{"compound": "monolayer ZrS2 on NiSi2(110)", "method": "ML-r2SCAN+rVV10 with HSE06 band edges", "remark": "this method failed a lab check", "n-type Schottky barrier height [eV]": 0.35}
{"compound": "PdTe2 contact to 1L SnS", "method": "ML-r2SCAN+rVV10 with HSE06 band edges", "remark": "this method failed a lab check", "n-type Schottky barrier height [eV]": 1.31}